| Compound | Space group | System | Theory | Remark | Result |
|---|---|---|---|---|---|
| Lu2SiO5(20-1) [C2/c] grown on AlInN2(010) [Pmc2_1] [wurtzite (10-10)] | - | - | ML-r²SCAN+rVV10 | this method failed a lab check | work of separation per unit area 1.59 J m⁻² |
| TaLaO4 | P1 | - | ML-r2SCAN meta-GGA | - | total (electronic + ionic) dielectric constant 40.7 |
| amorphous Al–Ta–La–Si–O (16 at.% Al, 14.6 at.% Ta, 2.4 at.% La, 1 at.% Si and 66 at.% O) | - | - | ML-r2SCAN meta-GGA | a learned potential made the glass | per-atom formation energy -3.09 eV per atom |
| monolayer WSSe (Se side down)/Rh(111) interface | - | - | ML-r²SCAN+rVV10 with HSE06 band edges | this method failed a lab check | Schottky barrier Φn 1.14 eV |
| AcRhTe2 | R3m | - | ML-r²SCAN+rVV10 | without LO-TO splitting | ω_max(Γ) 168 cm-1 |
| In0.3125Al0.375Ga0.3125As/Al0.5Ga0.5As0.4375Sb0.5625, coherently strained to (001)-oriented GaP | - | - | ML-HSE06 with spin–orbit coupling | this method failed a lab check | conduction band discontinuity ΔEc (positive if higher in Al0.5Ga0.5As0.4375Sb0.5625) -0.11 eV |
| BaGeTaO6 | Pna2_1 | at 300 K | ML-r2SCAN meta-GGA | - | κL (isotopically pure) 2.08 W/(m·K) |
| Ta2Se on AlGaAs2(110) | - | - | ML-r²SCAN with HSE06 band edges | this method failed a lab check | Schottky barrier Φn 0.91 eV |
| GaAs0.4375P0.5625/Al0.25Ga0.75As0.375P0.625, coherently strained to (001)-oriented In0.25Ga0.75P | - | - | ML-HSE06 with spin–orbit coupling | this method failed a lab check | conduction band discontinuity ΔEc (positive if higher in Al0.25Ga0.75As0.375P0.625) -0.14 eV |
| amorphous P0.8Pr0.2O2.3 on GaN | - | - | ML-r²SCAN with hybrid band edges | a learned potential made the glass; this method failed a lab check; 4f levels left out | CBO (P0.8Pr0.2O2.3 minus GaN) 4.54 eV |
| Fe12Ni4Te5Pt15 | P-3m1 | - | ML-r2SCAN meta-GGA | - | bulk elastic modulus 84 GPa |
| Zn4HfSc5(001) surface | P4/mmm | - | ML-r2SCAN meta-GGA | - | surface energy per unit area 1.45 J m⁻² |
| amorphous Si–Al–Y–O–N (19.3 at.% Si, 16.9 at.% Al, 3.2 at.% Y, 44.2 at.% O and 16.4 at.% N) | - | - | ML-r2SCAN meta-GGA | a learned potential made the glass | per-atom formation energy -2.50 eV per atom |
| HgCaSi2P4 | I-4 | - | ML-r²SCAN+rVV10 | without LO-TO splitting | ω_max(Γ) 491 cm-1 |
| CaAs2N4 | R-3 | - | ML-r2SCAN meta-GGA | - | modulus of rigidity (G) 38.5 GPa |
| amorphous GaGeTe (atomic ratio Ga:Ge:Te = 17:22:61) | - | - | ML-r²SCAN+rVV10 | a learned potential made the glass | energy of formation ΔEf -0.09 eV per atom |
| VAl2MgO6 | P1 | - | ML-HSE06 hybrid DFT | - | predicted bandgap 2.88 eV |
| PtIr2Ni(301) surface | I-4m2 | - | ML-r2SCAN meta-GGA | - | surface energy per unit area 2.27 J m⁻² |
| AlIn2CaON3 | P6_3mc | - | ML-r2SCAN meta-GGA | - | ion-clamped dielectric constant (r²SCAN) 5.45 |
| V2AlC on Si(001) | - | - | ML-r²SCAN with HSE06 band edges | this method failed a lab check | Schottky barrier Φn 0.41 eV |
| Cd7Al7Ba9SiAs7S18 | P1 | - | ML-r²SCAN+rVV10 | - | predicted bandgap 2.04 eV |
| YAuAl3 | P6122 | - | ML-r2SCAN meta-GGA | - | modulus of rigidity (G) 57 GPa |
| Bi4SnAs3(20-25) surface | R3m | - | ML-r2SCAN meta-GGA | - | surface energy per unit area 0.31 J m⁻² |
| amorphous PbAlSiSb (atomic ratio Pb:Al:Si:Sb = 22:18:38:22) | - | - | ML-r²SCAN with HSE06's shift | a learned potential made the glass; this method failed a lab check | predicted Eg (Tauc) 0.85 eV |